Surrogate-model predictions

| Compound | Functional | Remark | Interfacial work of separation [J m⁻²] |
|---|---|---|---|
| P63/mmc TlInS2(0001) on Pbam Pb3O4(110) | ML-predicted r2SCAN+rVV10 | - | 0.29 |
| Y3Ge5(010) [Fdd2] grown on BaMoO4(101) [I41/a] | ML-predicted r2SCAN+rVV10 | this method failed a lab check: work of separation | 1.01 |
| TaB(010) [Cmcm] grown on Ag3Sn(001) [Pmmn] | ML-predicted r2SCAN+rVV10 | - | 3.39 |
| TaB2(10-12) [P6/mmm] grown on AuZn(100) [Pm-3m] | ML-predicted r2SCAN+rVV10 | - | 3.58 |